Approximate values from a learned model for materials that may not exist.

ML-r2SCAN+rVV10 with HSE06 band edges run on BaMg5Te6 (space group C2/m), Mg vacancy, in the growth that favours it most (remark: further charges may be stable) finished: ΔE_f(q = +2) with the Fermi energy at the VBM = 1.12 eV
ML-r2SCAN+rVV10 run on monoclinic Al1 As1 Se3 (space group Cc, monoclinic) finished: frequency of the uppermost LO branch as q → 0 = 420 cm-1
ML-r²SCAN run on Ba6RhPtAu (space group P-31c) finished: V/N = 45.2 Å^3/atom
ML-r2SCAN and HSE06 run on CuMg2InSe4 (space group Pmn21) finished: largest thickness-shear coupling k² = 2.6 %
ML-r2SCAN+rVV10 run on monoclinic C8H8Br2CoN2S2 (space group C2/c, monoclinic) finished: estimated direct band gap = 1.48 eV
ML-HSE06 run on tetragonal Be1 Ca1 Se2(102) (space group I-42d, tetragonal), from the bulk band edges finished: electron affinity = 2.09 eV
ML-r²SCAN run on tetragonal Ba1 P2 Pd4 Zr1 (space group P4/mmm, tetragonal) finished: interband contribution to ε_2 at 0.5 eV = 31.6
ML-r2SCAN+rVV10 shifted to the HSE06 gap run on monoclinic Cl3 Ga2 Sn1 (space group C2/m, monoclinic) finished: long-wavelength birefringence = 0.40
ML-r2SCAN+rVV10 shifted to the HSE06 gap run on orthorhombic As13 H13 N1 O1 S1 (space group Pccn, orthorhombic) finished: direct-transition absorption onset at α = 1 × 10⁴ cm⁻¹ = 2.04 eV
ML-r2SCAN+rVV10 run on tetragonal Hg1 Se2 Zn1 (space group I-42d, tetragonal) finished: elastic constant C11 = 75 GPa
ML-r2SCAN+U run on Li2Ni3SeO8 (space group C2/m) finished: V/N = 9.71 Å^3/atom
ML-r²SCAN run on trigonal B4 Cd1 Nb1 Ti2 (space group P3m1, trigonal) finished: A_U = 0.56
ML-r²SCAN run on Ba2MgHf2O7 (space group P-421m) finished: elastic constant C33 = 168 GPa
ML-r²SCAN run on Ti2MnGe4 (space group Cmcm) finished: modulus of elasticity = 184 GPa
ML-r²SCAN run on orthorhombic Au9 Nb2 Ta8 Zn6 Zr4 (space group Immm, orthorhombic) finished: modulus of elasticity = 154 GPa
ML-r²SCAN run on tetragonal In3 Mn1 Ti2 (space group P4/mmm, tetragonal) finished: real part of the dielectric function at 633 nm = 4.2